A fitted model's guesses (not first-principles results):

1. YGe (space group #63): ML-DFT-r2SCAN R(450 nm) 45 %
2. TaGePt (space group #129): ML-DFT-r2SCAN R(450 nm) 50 %
3. Y2InC (space group #166): ML-DFT-r2SCAN R(450 nm) 41 %
4. Y3Ga2CoGe4Pd3 (space group P3m1): ML-DFT-r2SCAN R(450 nm) 46 %
5. In3GaAu4 (space group #139): ML-DFT-r2SCAN R(450 nm) 84 %
6. HfTiTe2 (space group #186): ML-DFT-r2SCAN R(450 nm) 39 %
7. Mg3Rh4Cu2 (space group #10): ML-DFT-r2SCAN R(450 nm) 57 %
8. Y21Si7As7PC15 (space group Pm-3m): ML-DFT-r2SCAN R(450 nm) 37 %
9. AcU2 (space group #164): ML-r2SCAN+rVV10 R(450 nm) 67 %
10. Na3UTi2S6 (space group P212121): ML-DFT-r2SCAN R(450 nm) 20 %
11. Ca2Cu3Sn (space group P63/mmc): ML-DFT-r2SCAN R(450 nm) 56 %
12. Sc3ZrPd4 (space group C2/m): ML-DFT-r2SCAN R(450 nm) 28 %